1. β-Ga1.5In0.5O3/β-In0.25Al0.75GaO3 interface on β-Sc0.25In0.25Lu1.5O3(001): an ML model of a dielectric-dependent hybrid+SOC (remark: this method failed a lab check) valence band offset ΔE_v (positive if lower in β-Al0.75In0.25GaO3) 0.0 eV
2. Li2CsAs2 [I4/mmm]: ML-r²SCAN E_form -0.7 eV atom⁻¹
3. SrAg5(10-10)/Li3Sb(100) Schottky contact: ML-r2SCAN+rVV10 with HSE06 band edges (remark: this method failed a lab check) φ_Bn 0.9 eV
4. ScInSe3 [Cmc21], Sc migration by the vacancy mechanism, charge: 1, path: the easiest: ML-r2SCAN on a learned potential's paths migration barrier 1.3 eV
5. Sc2SiF2 [P-3m1]: ML-r²SCAN E_form -2.4 eV atom⁻¹
6. ZrSiO4(100)/V2O5(001) interface: ML-r2SCAN+rVV10 with HSE06 band edges valence band offset ΔE_v (positive if lower in V2O5) 1.3 eV
7. PbTiO3/SrTi0.75Zr0.25O3 interface on KNb0.5Sb0.5O3(001): an ML model of a dielectric-dependent hybrid+SOC (remark: this method failed a lab check) valence band offset ΔE_v (positive if lower in SrZr0.25Ti0.75O3) 1.1 eV
8. VInCuO5 [P21/c]: ML-r2SCANh estimated energy band gap 2.9 eV
9. c-BN(001)/VIr interface: ML-r2SCAN with HSE06 band edges (remark: this method failed a lab check) φ_Bn 3.4 eV
10. single-layer HfSe2 on a Cu(100) electrode: ML-r2SCAN+rVV10 unrelaxed work of separation W_sep 0.9 J/m²
11. amorphous Ti0.44Ge0.41B0.15O1.925: ML-r2SCAN+rVV10 (remark: a learned potential made the glass) formation energy per atom -2.5 eV atom⁻¹
12. Ga0.9375Al0.0625As/Al0.3125In0.6875As interface on GaAs(001): ML-HSE06+SOC (remark: this method failed a lab check) conduction band offset ΔE_c (positive if lower in Al0.0625Ga0.9375As) -0.2 eV
13. lutetium dititanate (Lu2Ti2O7) [P63/m]: ML-HSE estimated energy band gap 5.3 eV
14. ScY3S6 [Ia-3]: ML-r2SCAN+rVV10 conduction-band effective mass 0.8 mₑ
15. 3C-SiC(001)/ZrNi2Si2 interface: ML-r2SCAN with HSE06 band edges (remark: this method failed a lab check) φ_Bn 0.5 eV
16. Ru3TiGe2 [P-3m1], (0001) facet: ML-r²SCAN vacuum work function 4.7 eV
17. Fe3Co3B4C2 [Amm2], (111) surface: ML-RPBE E_ads(O) from RPBE -0.4 eV
18. amorphous SiO2/HfO2 with a mixed-oxide dipole layer (75% Sr, 25% Ba): ML-r²SCAN (remark: a learned potential made the glass; this method failed a lab check; the HfO2 is largely crystalline) ΔV_th -1.23 V
19. amorphous Si0.36Ta0.35Ca0.29O1.885: ML-r2SCAN+rVV10 (remark: a learned potential made the glass) mass density ρ_m 4.8 g/cm3
20. amorphous Zn0.49Zr0.34W0.17O1.68: ML-r2SCAN with HSE06's shift (remark: a learned potential made the glass; this method failed a lab check) estimated optical gap E_opt from Tauc extrapolation 4.1 eV
21. Ca2OCl2 [P21/m]: ML-r²SCAN estimated energy band gap 4.8 eV
22. AgInS2(110)/Ag3PS4(100) interface, lattice match 3: ML-r2SCAN+rVV10 with HSE06 band edges valence band offset ΔE_v (positive if lower in Ag3PS4) 0.2 eV
23. PdAl2Sr2K6 [R-3c]: ML-r²SCAN estimated energy band gap 0.0 eV
24. CrAu–ZrO2 interface, with 2 interfacial O atoms per nm²: ML-r²SCAN (remark: a learned potential made the glass) unrelaxed work of separation 2.3 J/m²
25. barium disilicate (BaSi2O5) [P-1], (211) facet: ML-r²SCAN VBM depth below vacuum 6.2 eV
26. Y2GeO4 [P21/c]: ML-HSE (remark: without LO-TO splitting) highest Γ-point phonon frequency 716 cm-1
27. Ge0.125Si0.875/Ge interface on Ge(110): ML-HSE06+SOC (remark: this method failed a lab check) conduction band offset ΔE_c (positive if lower in Si0.875Ge0.125) 0.4 eV
28. Ga0.0625Al0.9375Sb/AlSb interface on AlSb(001): ML-HSE06+SOC (remark: this method failed a lab check) conduction band offset ΔE_c (positive if lower in Al0.9375Ga0.0625Sb) 0.0 eV
29. amorphous Mg35Si35Al30 oxide: an ML model of a learned potential ρ_mass 2.7 g/cm3
30. PdFeZrMg [F-43m]: ML-r²SCAN shear modulus 44 GPa
31. manganese mononitride (MnN) [P-6m2]: ML-GGA-PBEsol electron-phonon resistivity at 300 K 43 micro-ohm cm
32. baria (BaO) [Fm-3m], Se_{i} defect: an ML model of the study of a defect (r2SCAN, against HSE06's band edges) (remark: further charges may be stable) mid-gap defect formation energy in the most favourable chemical-potential limit 3.5 eV